Note: every value here is a machine-learned estimate of the named method's result; none was calculated or measured. Some random noise has been added.

Here the segregation energy (energy change on moving the dopant from inside the semiconductor to its most stable interface site) for an interface between Yb and Si(111) containing a single Mo interstitial (remark: an idealized interface) is given by ML-r2SCAN as about -1.30 eV.
At the ML-HSE06 level, the incremental binding energy (separate cluster and interstitial minus the combined complex, all neutral) for a monovacancy with three Bi substituted in its first shell in Si after capturing an interstitial Nb atom is about 1.21 eV.
Entry for the Nb interstitial at the Mo8P5/Si(111) interface (remark: an idealized interface): ML-r2SCAN interface segregation energy (referenced to the dopant inside the semiconductor, negative if the best interface site attracts it) = -2.10 eV.
Applied to Os(0001) in contact with β-gallia-type Ga2O3(100) across an interface containing F at a dose of 8.5e14 cm^-2 (remark: this method failed a lab check: a work of adhesion's change between two substrates), ML-r2SCAN+rVV10 gives the work of separation (relaxed separated slabs minus the joined interface, per unit area, with the impurity on its preferred side) as 0.5 J/m2.
For the first-neighbour pair formed by one Y atom in place of a host Mg atom and C on the Mg sublattice in rock-salt MgO, we find the ML-HSE06 defect binding energy (pair and separate parts all uncharged, positive means bound) to be about 2.0 eV.
Density functional theory with ML-HSE06 puts the pair binding energy for Zn at an interstitial site as a nearest neighbour of Ti at an interstitial site in wurtzite AlN (remark: all defects neutral) at 0.3 eV.
Turning to Sc(0001) in contact with spinel-type MgAl2O4(001) across an interface containing 7.7 atoms of F per square nanometre (remark: this method failed a lab check: a work of adhesion's change between two substrates), the ML-r2SCAN+rVV10 work of separation amounts to 0.5 J/m².
Entry for the CuAu(101)-on-Ti-ended TiB2(0001) (aluminium diboride structure) interface carrying H impurities at 1.1e15 cm⁻² (remark: not checked against measurements): ML-r2SCAN work of separation (relaxed, with the impurity staying on whichever surface gives the lower energy) = 1.3 J/m2.
The ML-HSE06 functional places the pair binding energy (neutral charge states, negative if unbound) for W occupying one Si site in the first coordination shell of the Pt_Ge substitutional defect in SiGe, ordered as zinc blende (the real alloy is random) at 0.40 eV.
Next is the nearest-neighbour pair of Na on the Hf sublattice and the Au_Si substitutional defect in HfSiO4 (I41/amd) (remark: all defects neutral), where ML-HSE06 puts the pairwise binding energy at 0.9 eV.
Our ML-r2SCAN estimate of the film-substrate work of separation (including relaxation, with the impurity remaining on the surface where it is more stable) for the interface between Pt(001) and α-cristobalite-type SiO2(111) containing 1.9 S atoms per square nanometre (remark: not checked against measurements) is 0.04 J/m².
Q: What is the ML-HSE06 association energy (energy released on pairing, with all species neutral) for the nearest-neighbour pair of one Au atom in place of a host W atom and an added B atom on top of the layer in monolayer WSe2? A: 2.4 eV.
The ML-HSE06 functional places the pairwise binding energy for a defect pair in diamond with a single O interstitial next to one S atom in an interstitial position (remark: all defects neutral) at 3.06 eV.
